Approximate values from a learned model for possibly hypothetical materials.

With ML-r²SCAN+U, we obtain for orthorhombic Sn6AgMn6USe3O15 in Pnma, No. 62 (remark: without LO-TO splitting) a highest Γ-point phonon frequency of 671 1/cm. With ML-r2SCAN meta-GGA, we obtain for a-CaAuZn (atomic ratio Ca:Au:Zn = 57:32:11) (remark: a learned potential made the glass) a density of 5.28 g/cc.